# Output of a DFT surrogate for materials that may not exist

formula; space group; system; theory; result
Cu2InAlSe2S2; C2; -; ML-rev-vdW-DF2; ΔHf -0.61 eV/atom
Zr5Sb2; C2/c; (010) surface; ML-DFT-r2SCAN; energy of adsorption of OH (r²SCAN meta-GGA) -2.67 eV